Approximate values from a learned model for known or invented materials (not calculations):

Q: What does ML-DFT-r2SCAN give for the In₂PtO₅(100) surface [Pnma]?
A: The surface energy γ is 1.29 J m-2.

Task: estimate the ML-r2SCAN+D3 result for amorphous Sb23Ge10Se40Te27 (remark: a learned potential made the glass).
Answer: ΔE_f -0.10 eV per atom

Task: estimate the ML-DFT-r2SCAN result for a-Cu₀.₃₅Ni₀.₃₄W₀.₃₁ (remark: a learned potential made the glass; the modulus is about 15% above a fully relaxed glass's).
Answer: E-modulus 146 GPa

Task: estimate the ML-r2SCAN+rVV10 result for NiHfTe₂ [Cmce].
Answer: E_form -0.70 eV per atom

Task: estimate the ML-DFT-r2SCAN result for Zr₃Nb₂PN₂ [P2/m].
Answer: E_form -1.35 eV per atom

Q: What does ML-r2SCAN and r2SCAN+rVV10 give for Zn₃CoSe₄ [Pmc2₁]?
A: The electronic dielectric constant is 6.80.

Task: estimate the ML-r2SCAN+rVV10 with HSE06 band edges result for In₂O₃ (110) (bixbyite structure) with a V (110) overlayer.
Answer: electron barrier height -0.62 eV

Task: estimate the ML-r2SCAN+rVV10 with HSE06 band edges result for the Bi₂Al₄O₉ (100) (Pbam)/TaBO₄ (110) (I4₁/amd) heterojunction.
Answer: valence band lineup (film measured from the substrate) 3.36 eV